At the ML-r²SCAN level, InGa5(OH)6F12 in P-3 shows a bulk modulus of 73 GPa. At the ML-HSE level, C5H6N2O4 in P21/c shows a predicted band gap of 4.1 eV.